crystal; symmetry; functional; birefringence
K2Sr2La2CdO9; Ama2; ML-r2SCAN; 0.050
Ca4Sb2O; #107; ML-r²SCAN and r²SCAN+rVV10; 0.090
Sr2CrO5; C2/m; ML-HSE06; 0.092
Zn2WO5; C2/m; ML-r²SCAN+U, of the electrons alone, at long wavelengths; 0.059
Mg2CuLaS4; #63; ML-r²SCAN and r²SCAN+rVV10; 0.112
AuMoAsS; #156; ML-r²SCAN and r²SCAN+rVV10; 0.598
ZnCa2AsN; #11; ML-r²SCAN and r²SCAN+rVV10; 0.457
Ca6Cu3P6RuO27; #194; ML-r²SCAN and HSE06; 0.060
Hg3Rb6Cs6Se4S2; #2; ML-HSE06; 0.102
VCaO3Cl; #62; ML-r2SCAN; 0.164
TbYSiSn6O11; #161; ML-r²SCANh, of the electrons alone, at long wavelengths; 0.034
LiKSO4; #62; ML-HSE06; 0.006
HfSr14Rb2Te9P2; #4; ML-HSE06; 0.053
La3Sc5ZrO14; P321; ML-HSE06; 0.034
SnNb4Zr2Li2Cl18; #11; ML-HSE06; 0.131
WFeSr4O8; #12; ML-HSE06; 0.041